Estimates for ideal, clean interfaces

| compound | functional | remark | result |
|---|---|---|---|
| Th (110)/RuAl (111) interface | ML-estimated r2SCAN+rVV10 | - | separation work 5 J/m2 |
| CuS (0001)/Sr₃Ti₂O₇ (001) interface | ML-estimated r2SCAN+rVV10 | this method failed a lab check: work of separation | separation work 0.8 J/m2 |
| LiBr (110)/rhombohedral MoS₂ (0001) interface | ML-estimated r2SCAN+rVV10 | - | separation work 0.2 J/m2 |
| P63/mmc Zn(0001) on R-3c ScBO3(10-14) | ML-estimated r2SCAN+rVV10 | this method failed a lab check: work of separation | separation work 0.5 J/m2 |
| Hf₂Si (211)/Ca₃SnO (110) interface | ML-estimated r2SCAN+rVV10 | this method failed a lab check: work of separation | separation work 1.4 J/m2 |
| Ti₆O (101̄0)/TiSi₂ (111) (Fddd) interface | ML-estimated r2SCAN+rVV10 | - | separation work 4.2 J/m2 |
| Ti₂InN (0001)/Pd₃S (111) interface | ML-estimated r2SCAN+rVV10 | - | separation work 4.7 J/m2 |
| Fm-3m Al(111) on R-3m Sb2Te2Se(0001) | ML-estimated r2SCAN+rVV10 | this method failed a lab check: work of separation | separation work 0.4 J/m2 |
| AlB2-type YSi₂ (101̄1)/Gd₃BiO₃ (201̄) interface | ML-estimated r2SCAN+rVV10 | this method failed a lab check: work of separation | separation work 1.5 J/m2 |
| Zn (0001)/TiO₂ (001) (brookite structure) stack | ML-estimated r2SCAN+rVV10 | this method failed a lab check: a work of adhesion's change between two substrates | ideal work of separation (W_sep) 0.7 J/m2 |
| RuAl (100)/Ti₅Se₄ (100) interface | ML-estimated r2SCAN+rVV10 | - | separation work 3.7 J/m2 |
| Pd₃S (110)/Mo (110) interface | ML-estimated r2SCAN+rVV10 | - | separation work 3.9 J/m2 |
| Pm-3m ScRh3(100) on Ibam SiS2(010) | ML-estimated r2SCAN+rVV10 | this method failed a lab check: work of separation | separation work 2.4 J/m2 |
| ZrMo₂ (111)/hexagonal BN (0001) interface | ML-estimated r2SCAN+rVV10 | this method failed a lab check: work of separation | separation work 0.9 J/m2 |
| NdPt₂ (100)/LaZn₅ (101̄0) interface | ML-estimated r2SCAN+rVV10 | - | separation work 3.1 J/m2 |
| TbMg (100)/InTe (100) interface | ML-estimated r2SCAN+rVV10 | - | separation work 2.3 J/m2 |
| W₂B (101)/PtSi (011) interface | ML-estimated r2SCAN+rVV10 | - | separation work 4.1 J/m2 |
| TiGa₃ (001)/La₂Hf₂O₇ (110) interface | ML-estimated r2SCAN+rVV10 | this method failed a lab check: work of separation | separation work 1.3 J/m2 |
| Cmcm HfGe2(001) on Fm-3m DyH2(111) | ML-estimated r2SCAN+rVV10 | - | separation work 1.7 J/m2 |
| Ti₂O (0001)/Cu (110) interface | ML-estimated r2SCAN+rVV10 | - | separation work 4.1 J/m2 |
| Ni₃Ge (111)/LiGa (111) interface | ML-estimated r2SCAN+rVV10 | - | separation work 1.9 J/m2 |
| Zn(0001) on NaF(110) (rock salt structure) | ML-estimated r2SCAN+rVV10 | this method failed a lab check: a work of adhesion's change between two substrates | ideal work of separation (W_sep) 0.5 J/m2 |
| Ti₃Se₄ (101̄0)/NbTe₄ (100) interface | ML-estimated r2SCAN+rVV10 | - | separation work 1 J/m2 |
| Pm-3m BaSnO3(100) on P-3m1 Ac2O3(0001) | ML-estimated r2SCAN+rVV10 | - | separation work 2 J/m2 |